About these data: all values are estimated by a machine-learned model of the named method and are neither calculated nor measured. Some random noise has been added.

For the 1NN complex of Sb on the C sublattice with a single Fe interstitial in 3C-SiC, the defect binding energy (pair and separate parts all uncharged, positive means bound) expected from ML-predicted HSE06 is 0.6 eV.
The value we adopt for the ML-predicted HSE06 defect-pair binding energy of an adsorbed vanadium atom paired with an added C atom on top of the layer at nearest-neighbour distance in monolayer MoS2 (remark: all defects neutral) is about 3.2 eV.
The ML-predicted HSE06 functional places the complex binding energy (sum of the two neutral formation energies minus that of the neutral pair) for Nb at a site normally held by W directly beside a single Ni adatom in monolayer WS2 at 1.7 eV.
Note that the ML-predicted HSE06 binding energy (cost of moving the two defects far apart, all species neutral) for the Cd-on-Zn substitution and a single Mo atom replacing Zn in adjacent positions in the ZnO lattice is 0.9 eV.
For monolayer WSe2 with substitutional Hf on the W site sitting right next to one Pd atom adsorbed on the sheet, we find the ML-predicted HSE06 association energy (energy released on pairing, with all species neutral) to be 2.46 eV.
Result for one F atom in an interstitial position and Co on the W sublattice side by side in bulk 2H-WSe2 (remark: all defects neutral), ML-predicted HSE06 level, pair binding energy: 0.9 eV.
For the nearest-neighbour pair of a single Ta atom replacing Be and Cu occupying one Be site in BeO, the pair stabilization energy (energy saved by combining two neutral defects into a neutral complex) at the ML-predicted HSE06 level of theory is 7.1 eV.
Based on ML-predicted HSE06, the binding energy (drop in energy from two distant neutral defects to one neutral pair) for the H_i defect immediately neighbouring Cl at an interstitial site in bixbyite Y2O3 is estimated at 4.6 eV.
For the binding energy (energy released when two neutral defects form a neutral pair) of the 1NN complex of the Hf_i defect with the Al interstitial in zinc-blende ZnS, ML-predicted HSE06 yields 1.58 eV.
The binding energy (cost of moving the two defects far apart, all species neutral) obtained with ML-predicted HSE06 for a pair of adjacent defects in zinc-blende AlAs comprising a single C interstitial and S at an interstitial site is 1.15 eV.
ML-predicted HSE06 puts the neutral complex binding energy for the first-neighbour pair formed by an interstitial Cu atom and an interstitial Li atom in SnO2 at 0.82 eV.
The table lists the ML-predicted HSE06 binding energy (neutral pair relative to its separate neutral parts, positive if bound) for the defect formed when the Mo vacancy captures an added Al atom on top of the layer in monolayer MoSe2 as about 5.1 eV.
When a complex of interstitial Sc and the N-on-O substitution at nearest-neighbour separation in polar orthorhombic HfO2 is treated with ML-predicted HSE06, the neutral-pair binding energy (positive when the pair is more stable than its separate neutral parts) is 4.49 eV.
The value we adopt for the ML-predicted HSE06 defect binding energy (pair and separate parts all uncharged, positive means bound) of a pair of adjacent defects in rutile SnO2 comprising the Li_Sn substitutional defect and As occupying one O site is 6.9 eV.
